Machine-learning estimates, not calculations

crystal & symmetry & case & functional & remark & result \\
\hline
β-Ga$_{2}$O$_{3}$ & - & Ti substituting for Ga paired with Fe in an interstitial position (Ti$_{Ga}$–Fe$_{i}$) & surrogate HSE06 & shallow levels aren't counted & transition level ε(+1/0) measured from the VBM 3.86 eV \\
zinc blende Si$_{0.5}$Ge$_{0.5}$ & - & Sn substituting for Ge paired with a vacant Ge site (Sn$_{Ge}$–Va$_{Ge}$), modeled as an ordered alloy & surrogate HSE06 & shallow levels aren't counted & transition level ε(-1/-2) measured from the VBM 0.72 eV \\
2H-AlN & - & Na substituting for Al paired with a vacant Al site (Na$_{Al}$–Va$_{Al}$) & surrogate HSE06 & shallow levels aren't counted & transition level ε(0/-1) measured from the VBM 1.93 eV \\
HfZrO4 & Pc & C on Hf's site next to Cu on Hf's site, an ordered alloy & ML-predicted HSE06 & shallow levels aren't counted & transition level ε(+1/0) measured from the VBM 0.95 eV \\
wurtzite GaN & P63mc & Si on N's site next to Sn on Ga's site & surrogate HSE06 & shallow levels aren't counted & transition level ε(+4/+2) measured from the VBM 0.01 eV \\
monoclinic ZrO$_{2}$ & No. 14 & Ga substituting for Zr paired with vanadium in an interstitial position & surrogate HSE06 & shallow levels aren't counted & transition level ε(+2/+1) measured from the VBM 2.64 eV \\
diamond cubic Si & No. 227 & Ge on a lattice site paired with Mn in an interstitial position (Ge$_{Si}$–Mn$_{i}$) & ML-HSE06 & shallow levels aren't counted & transition level ε(+2/+1) measured from the VBM 0.34 eV \\
alpha-quartz SiO$_{2}$ & - & F in an interstitial position paired with Li in an interstitial position (F$_{i}$–Li$_{i}$) & surrogate HSE06 & shallow levels aren't counted & transition level ε(0/-2) measured from the VBM 7.61 eV \\
zinc blende GaAs & - & Si substituting for As paired with Fe in an interstitial position (Si$_{As}$–Fe$_{i}$) & surrogate HSE06 & shallow levels aren't counted & transition level ε(0/-1) measured from the VBM 1.14 eV \\